Q: What does ML-r²SCAN give for Na2PS3 (space group P-1)?
A: The formation energy per atom is -1.00 eV atom⁻¹.

Task: estimate the ML-r²SCAN result for Ba8Hf3Sb4O24 (space group Pm-3m).
Answer: formation energy per atom -2.92 eV atom⁻¹

Task: estimate the ML-r²SCAN result for Cs2NiPt3Ge4 (space group I212121).
Answer: formation energy per atom -0.38 eV atom⁻¹

Task: estimate the ML-r²SCAN result for Y3Ni2Rh4 (space group P-1).
Answer: formation energy per atom -0.65 eV atom⁻¹

Q: What does ML-r²SCAN give for Zr5CoSn3 (space group P63/mcm)?
A: The formation energy per atom is -0.57 eV atom⁻¹.

Q: What does ML-r2SCANh give for Y11NbF36 (space group P1)?
A: The formation energy per atom is -3.92 eV atom⁻¹.

Task: estimate the ML-r2SCAN+rVV10 result for Ba5Sb2P (space group C2/c).
Answer: formation energy per atom -1.21 eV atom⁻¹

Q: What does ML-r2SCAN+rVV10 give for C14H12ClIN2O4 (space group P-1)?
A: The formation energy per atom is -0.19 eV atom⁻¹.

Q: What does ML-r²SCAN give for Zn3(AsO4)2 (space group C2/c)?
A: The formation energy per atom is -1.52 eV atom⁻¹.

Task: estimate the ML-r²SCAN result for Lu2MnSb2 (space group C2/m).
Answer: formation energy per atom -0.80 eV atom⁻¹

Q: What does ML-r2SCAN+rVV10 give for KNdF4 (space group I41/amd)?
A: The formation energy per atom is -3.91 eV atom⁻¹.

Task: estimate the ML-r²SCAN result for Sr8Mg20ZnIn12 (space group P-62m).
Answer: formation energy per atom -0.29 eV atom⁻¹